Machine-learning estimates, not calculations

[ML-r2SCAN+rVV10] antifluorite potassium sulfide (110) covered by fcc gold(111) (remark: this method failed a lab check: work of separation): work of separation = 0.78 J/m²
[ML-r2SCAN+rVV10] cubic Co2MnGa(110) covered by α2-Ti3Al(0001): work of separation = 4.61 J/m²
[ML-r2SCAN+rVV10] B1 potassium iodide (100) covered by NaCl-type ThGe(100) (remark: this method failed a lab check: work of separation): work of separation = 0.34 J/m²
[ML-r2SCAN+rVV10] cubic rubidium sulfide (110) covered by cubic V3Ge(110) (remark: this method failed a lab check: work of separation): work of separation = 1.12 J/m²
[ML-r2SCAN+rVV10] I4/mcm Zr2Ni(110) on P63/mmc Mg(10-10): work of separation = 2.31 J/m²
[ML-r2SCAN+rVV10] C2/m CuAl(001) on Cmc21 Sr2Nb2O7(010) (remark: this method failed a lab check: work of separation): work of separation = 1.42 J/m²
[ML-r2SCAN+rVV10] Al(111) on YSi(010) (CrB structure) (remark: this method has passed no lab check, and failed one on pairs that react): work of separation = 1.8 J/m²
[ML-r2SCAN+rVV10] orthorhombic AlGaN2(010) [wurtzite (10-10)] covered by tetragonal dihafnium silicide (001) (remark: this method failed a lab check: work of separation): work of separation = 3.09 J/m²
[ML-r2SCAN+rVV10] monoclinic Pt6Si5(001) covered by tetragonal iron platinum (001): work of separation = 4.57 J/m²
[ML-r2SCAN+rVV10] wurtzite-derived Zn2PN3(100) covered by CsCl-type SmRh(110) (remark: this method failed a lab check: work of separation): work of separation = 2.08 J/m²
[ML-r2SCAN+rVV10] P6/mmm LaGa2(0001) on F-43m AlSb(111)A (remark: this method failed a lab check: work of separation): work of separation = 2.19 J/m²
[ML-r2SCAN+rVV10] NaCl-type terbium monotelluride (100) covered by cubic iron(II,III) oxide (111): work of separation = 1.91 J/m²
[ML-r2SCAN+rVV10] orthorhombic titanium monosilicide (001) covered by orthorhombic scandium monosilicide (001): work of separation = 2.09 J/m²
[ML-r2SCAN+rVV10] tetragonal molybdenum dioxide (101) covered by face-centered cubic nickel(110): work of separation = 2.25 J/m²
[ML-r2SCAN+rVV10] tetragonal Ti3Ge(110) covered by CrB-type nickel monoboride (010): work of separation = 3.37 J/m²
[ML-r2SCAN+rVV10] interface between lanthanum(111) and titanium monosilicide (001) (remark: this method has passed no lab check, and failed one on pairs that react): work of separation = 2.51 J/m²
[ML-r2SCAN+rVV10] antifluorite potassium telluride (111) covered by hexagonal technetium(0001) (remark: this method failed a lab check: work of separation): work of separation = 0.86 J/m²
[ML-r2SCAN+rVV10] Hf(0001) on MgTiO3(0001) (ilmenite structure) (remark: this method failed a lab check: a work of adhesion's change between two substrates): work of separation = 2.24 J/m²
[ML-r2SCAN+rVV10] I-42d SiO2(101) on R-3c InF3(0001): work of separation = 1.89 J/m²
[ML-r2SCAN+rVV10] tetragonal Cu2CdSiTe4(110) covered by cubic aluminum antimonide (110): work of separation = 0.77 J/m²
[ML-r2SCAN+rVV10] orthorhombic titanium digermanide (010) covered by hexagonal LaCu2(10-10): work of separation = 2.91 J/m²
[ML-r2SCAN+rVV10] cubic YMg(100) covered by orthorhombic iron carbide (010): work of separation = 2.61 J/m²
[ML-r2SCAN+rVV10] tetragonal tin dioxide (100) covered by hexagonal yttrium diboride (10-11) (remark: this method failed a lab check: work of separation): work of separation = 4.35 J/m²
[ML-r2SCAN+rVV10] tetragonal Y2BiO2(103) covered by orthorhombic chromium monoboride (010): work of separation = 2.42 J/m²
[ML-r2SCAN+rVV10] interface between CuZn(110) and corundum-type alumina(0001) (remark: this method failed a lab check: a work of adhesion's change between two substrates): work of separation = 1.16 J/m²
[ML-r2SCAN+rVV10] D022 NbGa3(101) covered by L12 VRh3(100): work of separation = 4.23 J/m²
[ML-r2SCAN+rVV10] tetragonal niobium arsenide (001) covered by hexagonal iron monostannide (20-21): work of separation = 3.12 J/m²
[ML-r2SCAN+rVV10] trigonal Zr5Te6(10-10) covered by orthorhombic platinum monogermanide (001): work of separation = 1.2 J/m²
[ML-r2SCAN+rVV10] bcc niobium(110) covered by tetragonal Y2BiO2(101): work of separation = 2.08 J/m²
[ML-r2SCAN+rVV10] rhombohedral ZnPtF6(01-12) covered by oP10-CrB4(001) (remark: this method failed a lab check: work of separation): work of separation = 2.03 J/m²
[ML-r2SCAN+rVV10] tetragonal zirconium silicon sulfide (001) covered by hexagonal dysprosium(0001): work of separation = 2.09 J/m²
[ML-r2SCAN+rVV10] P6/mmm YGa2(11-20) on P63/mmc MoS2(0001) (remark: this method failed a lab check: work of separation): work of separation = 0.54 J/m²